Estimated by a model fitted to DFT

At the estimated DFT-HSE06 level, Re substituting for Hf paired with a F interstitial in monoclinic HfO2 (remark: shallow levels aren't counted) shows a double acceptor level (-/2-) above Ev of 5.02 eV.
According to ML-predicted DFT-HSE06, Mn substituting for Al paired with Si substituting for Al in 2H-AlN (remark: shallow levels aren't counted) has a donor level (+/0) above Ev of 1.76 eV.